Machine-learning estimates for known or invented materials:

With ML-r2SCAN+U and HSE06, we obtain for FeRhSeO₆ (space group P4₂nm) a static dielectric constant of 15.5. With ML-r2SCAN+U+rVV10 and HSE06, we obtain for CrF4 (space group P42/mnm) a static dielectric constant of 5.48. With ML-r2SCAN+U and HSE06, we obtain for HfW7O24 (space group P3) a static dielectric constant of 37.8. With ML-r2SCAN and r2SCAN+rVV10, we obtain for Pb₄MgS₅ (space group C2/m) a static dielectric constant of 92. With ML-r²SCAN, we obtain for K₂Sn(BO₃)₂ (space group R3̄m) a static dielectric constant of 7.3. With ML-r²SCAN, we obtain for CuY₅S₈ (space group P4̄2m) a static dielectric constant of 19.0. With ML-r²SCAN, we obtain for U₈BeZn₃O₂₄ (space group P1) a static dielectric constant of 20.2. Calculations on BiFeO₃ (space group P6₃/mmc) with ML-r2SCAN+U and HSE06 yield a static dielectric constant of 52.5. With ML-PBEsol+U, we obtain for Sc2Cd8Hg7Te18 (space group Pnma) a static dielectric constant of 16.0. With ML-r2SCAN and r2SCAN+rVV10, we obtain for Be(HSO₃)₂·2H₂O (space group P2₁/c) a static dielectric constant of 4.61. Calculations on LiGaGe₆ (space group P6₁) with ML-r²SCAN yield a static dielectric constant of 20.5. With ML-r²SCAN, we obtain for HfTiAl₂Pt₂ (space group F4̄3m) a static dielectric constant of 25.1. Calculations on CaNb₂F₁₂ (space group C2) with ML-r2SCAN and r2SCAN+rVV10 yield a static dielectric constant of 5.23. Calculations on SrBAsO₅ (space group P1̄) with ML-r²SCAN yield a static dielectric constant of 8.7. With ML-r2SCAN and r2SCAN+rVV10, we obtain for MgNiP₂S₆ (space group P2₁) a static dielectric constant of 8.5. Calculations on Na₃(NTe₃)₂(N₃) (space group Cmc2₁) with ML-r²SCAN yield a static dielectric constant of 18.3.